# ML estimates for materials that may not exist (not simulated directly)

| Formula | Symmetry | Functional | Estimated smallest valence-to-conduction band separation at the same k-point [eV] |
|---|---|---|---|
| RbMgBP2 | C2/m | ML-HSE06 | 2.43 |
| InZr2SiN5 | Cm | ML-r2SCAN | 1.94 |
| Y6ZnGe2S14 | P3 | ML-HSE06 | 3.15 |
| InSn2SbSe5 | Cmc21 | ML-r2SCAN+rVV10 | 1.13 |
| Sr2La3Nb3O14 | P21 | ML-HSE06 | 4.66 |
| Na2BiInTe4 | R-3m | ML-r2SCAN+rVV10 | 1.08 |
| SrMgOTe | C2/m | ML-r2SCAN | 2.83 |
| Pb(OH)Cl | Pnma | ML-HSE06 | 4.52 |